The numbers that follow are not calculations or measurements: all are machine-learned estimates of what the specified method would give. Some random noise has been added.

The pair binding strength (energy by which the neutral pair lies below its separate neutral constituents) obtained with estimated HSE06 for SiGe, ordered as zinc blende (the real alloy is random) containing one Nb atom in an interstitial position and a single Ag atom replacing Si as nearest neighbours is about 2.01 eV.
The estimated HSE06 defect-pair binding energy (all species neutral, positive for attraction) for a defect pair in germanium with Cd at a site normally held by Ge next to the Co interstitial is 1.4 eV.
Estimated HSE06 predicts the defect-pair binding energy (all species neutral, positive for attraction) for a defect pair in SiGe (F-43m) with substitutional Ag on the Si site next to Ga on the Ge sublattice to be 0.1 eV.
For the binding energy (energy released when two neutral defects form a neutral pair) of interstitial Zn and Ag substituting for Si on neighbouring sites in silicon, estimated HSE06 yields 1.8 eV.
Within estimated HSE06, the interstitial binding energy (relative to the existing neutral cluster and a distant neutral interstitial, positive if bound) for the Mn_i defect trapped by a cluster of three Sn substituted next to a vacancy in silicon comes to 2.1 eV.
Here the capture energy (drop in energy on adding one neutral interstitial to the neutral cluster) for the complex formed when a single Au interstitial joins a vacancy decorated with three P on adjacent substitutional sites in germanium is given by estimated HSE06 as 4.44 eV.
The estimated HSE06 value of the attachment energy (one extra neutral interstitial joining a neutral cluster, positive if bound) for Si (Fd-3m) containing Ti at an interstitial site attached to the vacancy-centred As2V cluster is 2.12 eV.
At the estimated HSE06 level, the defect-defect binding energy for a single vanadium interstitial in the first coordination shell of a single Pt atom replacing Si in SiGe (F-43m) (remark: all defects neutral) is 1.63 eV.
When a vacancy decorated with one N and one As on adjacent substitutional sites in Si (remark: all defects neutral) is treated with estimated HSE06, the total cluster binding energy is 4.7 eV.
In the estimated HSE06 description of substitutional O on the Si site and Mn occupying one Ge site in adjacent positions in the SiGe lattice (remark: all defects neutral), the defect-defect binding energy is 2.0 eV.
If you need the trapping energy (energy released when the neutral cluster binds one more neutral interstitial) for the Pt interstitial held at a complex of one vacancy and four Se on adjoining lattice sites in Ge (Fd-3m), estimated HSE06 gives 1.60 eV.
The estimated HSE06 data give the pairing energy (isolated neutral defects minus neutral pair, positive if bound) for Na at an interstitial site immediately neighbouring a single B interstitial in SiGe, ordered as zinc blende (the real alloy is random) as 1.2 eV.
Within estimated HSE06, the binding energy (cost of moving the two defects far apart, all species neutral) for the Sc interstitial in the first coordination shell of the Be_Si substitutional defect in Si comes to about 2.3 eV.
